Estimates, from a fitted model

For each compound: ML-estimated characteristic Debye temperature [K]; ML-estimated enthalpy of formation from the elements [eV/atom]; ML-estimated volume per atom [Å³]; ML-estimated incompressibility [GPa]; ML-estimated highest Raman-active frequency [cm-1]
YMn6Sn3.2Ge2.8: 330, -0.29, 16.91, 73, 278
CoCdCu4: 290, 0.05, 12.96, 133, 271
Pr<sub>4</sub>Ir<sub>1.9</sub>Cu<sub>0.1</sub>In<sub>0.985</sub>Ge<sub>4</sub>: 260, -0.9, 22.2, 92, 242
ReFeO<sub>3</sub>: 420, -1.6, 10.64, 198, 667
In<sub>0.65</sub>Pb<sub>0.35</sub>: 100, -0.02, 28.1, 37.0, 97.4
ZrSi<sub>3</sub>: 590, -0.56, 16.29, 126, 415
Zn0.97Fe0.03: 330, -0.04, 14.89, 81, 214
CaNaAs [P-62m]: 330, -1.0, 24.8, 41.4, 228
IrRh<sub>8</sub> [#139]: 470, 0.01, 13.79, 276, 236
BaSi<sub>5</sub>Pt<sub>9</sub>: 260, -0.77, 16.16, 182, 407
LuPt<sub>2</sub>Sr<sub>5</sub>: 150, -0.60, 35.0, 30.1, 142
Pr<sub>5</sub>Ni<sub>2</sub>B<sub>6</sub>: 330, -0.47, 16.41, 101, 723
V<sub>2</sub>Co: 440, -0.15, 12.65, 202, 335
NbV2: 320, -0.09, 15.34, 185, 344
TaIr<sub>0.8</sub>Rh<sub>0.2</sub>Si: 360, -0.8, 14.69, 250, 429
GdSi3Co: 430, -0.65, 15.89, 117, 438